Estimates, from a fitted model

Columns: ML-estimated thermal conductivity [W/(m K)]; ML-estimated compression modulus [GPa]; ML-estimated volume per atom [Å³]; ML-estimated Debye temperature Θ_D [kelvin]
Pt4P2Sm: 7.6 180 16.4 230
K2.1Na0.9Sb: 1.2 17 36 200
Ba0.64Sr0.36SnO3: 3.7 170 13.7 520
Ni0.57Co1.43ScSbO6: 4.1 180 11.0 530
SrB2Te4: 1.7 26 28 170
TiLa2O2: 7.1 100 18.4 310
Hf0.95Zr0.05: 23 110 22 240
NiSb2W: 14 130 18.7 280
MgGeAs2: 8 63 24 300
PbB2O3F2: 4.2 79 10.6 410
CuGa0.2Al0.8O2 (#33): 2.6 120 11.2 460
TiNa2O3: 2.9 65 13.0 470
V5Cr2H18N3O20: 1.7 38 9.8 410
NiTa2S6: 8 53 18.9 260
K6FeSe4: 1.2 21 33 180
ZnCa2As2 (#36): 2.0 53 24 330
Cs1.3Rb0.7O: 1.0 20 30 120
CuCr0.88Sn1.12S4: 1.3 76 19.0 300
PbSnSe2 (#62): 0.63 38 27 170
Yb2Eu4O9: 3.9 130 15.0 360
Al2Zn3Re2Ge3O19: 3.2 80 13.9 380
Cmce As3K3La2: 1.7 31 32 210
Ag2BTe3: 0.71 38 26 140
Hf6Pt4.61Al2.39: 11 180 18.1 260
Co2BaS4: 2.0 50 20 270
C0.75Ta0.25: 34 240 9.5 590
Sc0.0276Fe0.8924O: 4.8 160 10.1 470
ZnNa5Br7: 0.76 18 28 180
SnNiTa (#216): 11 160 17.4 300
Cmcm PSe5: 1.5 13 28 150
CeFe4Se12: 2.3 61 20 290
Fe0.76Sn0.24S (#62): 2.1 60 17.7 310